Approximate values from a learned model (not simulated directly):

We ran ML-HSE06 on a learned potential's paths on vacancy-mediated gold self-diffusion in CsRb2AuPb2Sn2 in Pmmn, #59 (path: the easiest) and found that its diffusion barrier is 0.84 eV. We ran ML-r²SCAN+rVV10 on C12H24CdN10O10 in P-1 and found that its E_form is -0.48 eV per atom. When Nd3CuSnS7 in P63 is calculated with ML-r2SCAN, the effective mass of holes is 1.40 m_0. We ran ML-r²SCAN+rVV10 on Ca2Ce3S in P-6m2, #187 and found that its E_form is -0.62 eV per atom.